These calculated values have been blurred a little, so none is exact

| crystal | symmetry | system | method | remark | result |
|---|---|---|---|---|---|
| 4H-SiC | P6₃mc, hexagonal | carbon self-interstitial (Cᵢ) | approximate hybrid DFT (HSE06) | - | acceptor level (0/−) above E_v 2.26 eV |
| cubic CaF₂ | Fm3̄m, cubic | complex formed by sodium replacing calcium and oxygen replacing fluorine (Na(Ca)–O(F)) | approximate hybrid DFT (HSE06) | the host may rearrange around Na_Ca–O_F(+1); the host may rearrange around Na_Ca–O_F(0) | donor level (+/0) above E_v 2.02 eV |
| zinc-blende ZnS | F-43m | Cl on S's site next to a vacancy of Zn | approximate hybrid DFT (HSE06) | the host may rearrange around Cl_S–v_Zn(+1) | transition level (+/−) above E_v 0.34 eV |
| monoclinic HfO₂ | - | complex formed by titanium replacing hafnium and an oxygen self-interstitial (Ti(Hf)–Oᵢ) | approximate hybrid DFT (HSE06) | - | triple acceptor level (2−/3−) above E_v 3.58 eV |